Q: What does ML-r²SCAN with HSE06 band edges give for Mg on In's site in LaScIn2O2Se2 (space group P4mm) (remark: further charges may be stable)?
A: The donor ionization energy (+/0) is 0.1 eV.

Task: estimate the ML-HSE06 result for an interstitial H atom in sulvanite-type copper vanadium selenide (remark: further charges may be stable).
Answer: donor ionization energy (+/0) 1.2 eV

Q: What does ML-DD-RSH-CAM give for Cr on the Ga site in CdGa3ON3 (space group P1) (remark: further charges may be stable)?
A: The donor ionization energy (+/0) is 0.5 eV.

Task: estimate the ML-DD-RSH-CAM result for I on the Te site in Bi3SbTe6 (space group R-3m) (remark: further charges may be stable).
Answer: donor ionization energy (+/0) 0.0 eV

Task: estimate the ML-HSE06 result for interstitial H in AgInO2 (space group R-3m) (remark: further charges may be stable).
Answer: donor ionization energy (+/0) 0.1 eV

Task: estimate the ML-HSE06 result for P on S's site in NiIn2S4 (space group Imma) (remark: further charges may be stable).
Answer: donor ionization energy (+/0) 1.4 eV

Q: What does ML-HSE06 give for N on the O site in zinc monoxide (ZnO) (space group Fm-3m) (remark: further charges may be stable)?
A: The donor ionization energy (+/0) is 1.9 eV.

Task: estimate the ML-DD-RSH-CAM result for Mo on the Fe site in AgCd2FeTe4 (space group I-42m) (remark: further charges may be stable).
Answer: donor ionization energy (+/0) 0.9 eV

Q: What does ML-r²SCAN with HSE06 band edges give for Sn on the Bi site in Ba2LaBiO6 (space group C2/m) (remark: further charges may be stable)?
A: The donor ionization energy (+/0) is 2.7 eV.

Task: estimate the ML-HSE06 result for Y on the Cd site in CaCd3S4 (space group P-43m) (remark: further charges may be stable).
Answer: donor ionization energy (+/0) 0.1 eV

Task: estimate the ML-HSE06 result for Ho on Ca's site in CaBi2O4 (space group C2/c) (remark: further charges may be stable; 4f levels left out).
Answer: donor ionization energy (+/0) 0.2 eV

Q: What does ML-HSE06 give for Cl on the O site in GeSi2O6 (space group C2/c) (remark: further charges may be stable)?
A: The donor ionization energy (+/0) is 2.5 eV.